Compound	Space group	System	Method	Remark	Result
K₂HgSe	Fm-3m	fluorine on the selenium site	an ML model of the study of a defect (r²SCAN, against HSE06's band edges)	further charges may be stable	defect's formation energy in mid-gap, under the growth that favours it 1.12 eV
MgO	P1	interstitial Co, in the growth that favours it most	ML-r²SCAN with HSE06 band edges	further charges may be stable	formation energy with Fermi level in mid gap 3.82 eV
CaZnGe₂N₄	I-4	aluminum on the germanium site, at the chemical potential limit most favorable to the defect	ML-r²SCAN with HSE06 band edges	further charges may be stable	formation energy with Fermi level in mid gap 0.95 eV
CdInSbTe	R3m	zinc at an interstitial site, at the chemical potential limit most favorable to the defect	ML-r²SCAN+rVV10 with HSE06 band edges	further charges may be stable	formation energy with Fermi level in mid gap 1.33 eV
Si	Cmcm	aluminum substitutional, at the chemical potential limit most favorable to the defect	ML-r²SCAN with HSE06 band edges	further charges may be stable	formation energy with Fermi level in mid gap 0.63 eV
CuAu-ordered CuAlS₂	-	cobalt on the aluminum site, at the chemical potential limit most favorable to the defect	ML-r²SCAN with HSE06 band edges	further charges may be stable	formation energy with Fermi level in mid gap -0.30 eV
ScAlTeO₆	P-31c	iron on the oxygen site, at the chemical potential limit most favorable to the defect	ML-r²SCAN with HSE06 band edges	further charges may be stable	formation energy with Fermi level in mid gap 4.71 eV
ZnH₂C₄O₄	C2/c	lithium on the zinc site	an ML model of the study of a defect (r²SCAN, against HSE06's band edges)	further charges may be stable	defect's formation energy in mid-gap, under the growth that favours it 0.93 eV
langasite-type Ca₃Ga₃NbSi₂O₁₄	-	hydrogen at an interstitial site	an ML model of the study of a defect (r²SCAN, against HSE06's band edges)	further charges may be stable	defect's formation energy in mid-gap, under the growth that favours it 0.22 eV
AgZn₂GaSe₄	I-42m	scandium on the zinc site, at the chemical potential limit most favorable to the defect	ML-r²SCAN with HSE06 band edges	further charges may be stable	formation energy with Fermi level in mid gap 1.00 eV
Cs3Mo2N5	I41	Si on N's site, in the growth that favours it most	ML-r²SCAN with HSE06 band edges	further charges may be stable	formation energy with Fermi level in mid gap 3.39 eV
Ag₂HfTeO₆	R3	arsenic on the tellurium site	an ML model of the study of a defect (r²SCAN, against HSE06's band edges, with one trapped carrier's self-interaction removed)	further charges may be stable	defect's formation energy in mid-gap, under the growth that favours it 1.58 eV
Ag5Au3S4	P1	Ba on Au's site, in the growth that favours it most	ML-r²SCAN with HSE06 band edges	further charges may be stable	formation energy with Fermi level in mid gap 1.62 eV
CdZnTe₂	I-42d	gold at an interstitial site	an ML model of the study of a defect (r²SCAN+rVV10, against HSE06's band edges)	further charges may be stable	defect's formation energy in mid-gap, under the growth that favours it 1.44 eV
La3AsO3	C2/m	interstitial O, in the growth that favours it most	ML-r²SCAN with HSE06 band edges	further charges may be stable	formation energy with Fermi level in mid gap -0.08 eV
CdSeO4	Cmcm	F on O's site, in the growth that favours it most	ML-r²SCAN with HSE06 band edges	further charges may be stable	formation energy with Fermi level in mid gap 0.86 eV